NbTe4Ge3(3 1 0) (#229)
functional: ML-r2SCAN meta-GGA
surface energy: 0.2 J m-2

Al7MgBa2(1 1 2) (#115)
functional: ML-r2SCAN meta-GGA
surface energy: 0.8 J m-2

SnOS(1 0 0) (#14)
functional: ML-r2SCAN+rVV10
surface energy: 0.3 J m-2

CuBeFe(0 0 1) (#62)
functional: ML-r2SCAN meta-GGA
surface energy: 2.1 J m-2

C40H24N2Ni2O10(0 1 0) (#2)
functional: ML-r2SCAN+rVV10
surface energy: 0.2 J m-2

CdNi27Si26(1 1 1) (#221)
functional: ML-r2SCAN meta-GGA
surface energy: 0.6 J m-2

Ga8Mn4Zr(0 0 1) (#139)
functional: ML-r2SCAN meta-GGA
surface energy: 1.2 J m-2

Pa3P4 (I-43d), (100) surface
functional: ML-r2SCAN meta-GGA
surface energy: 1.4 J m-2